Machine-learning estimates, not calculations

Pnma PdSi (011) grown on P6/mmm LaCu$_{2}$ (0001) was studied in ML-r2SCAN+rVV10, where its W$_{sep}$ equals 2.73 J m⁻².

Within ML-r2SCAN+rVV10, P$\bar{3}$m1 Sb$_{2}$Te (0001) grown on Fm$\bar{3}$m LaSe (100) is found to have a W$_{sep}$ of 0.91 J m⁻².

Im$\bar{3}$m K (100) grown on P$\bar{3}$m1 Ti$_{2}$O (01$\bar{1}$1) was studied in ML-r2SCAN+rVV10, where its W$_{sep}$ equals 0.58 J m⁻².

P6/mmm MgB$_{2}$ (10$\bar{1}$0) grown on F$\bar{4}$3m InSb (110) was studied in ML-r2SCAN+rVV10 (remark: this method failed a lab check: work of separation), where its W$_{sep}$ equals 1.18 J m⁻².

Within ML-r2SCAN+rVV10, Pm$\bar{3}$n Nb$_{3}$Ge (100) grown on Im$\bar{3}$m K (100) is found to have a W$_{sep}$ of 1.1 J m⁻².

Within ML-r2SCAN+rVV10, P$\bar{3}$m1 Ge$_{2}$As$_{2}$Te$_{5}$ (0001) grown on F$\bar{4}$3m InP (111)A is found to have a W$_{sep}$ of 0.4 J m⁻².

P63/mmc Mg(10-11) on Fm-3m Pt(110) was studied in ML-r2SCAN+rVV10, where its W$_{sep}$ equals 4.35 J m⁻².

Pm-3m SrMg(110) on Fm-3m Au(100) was studied in ML-r2SCAN+rVV10, where its W$_{sep}$ equals 2.62 J m⁻².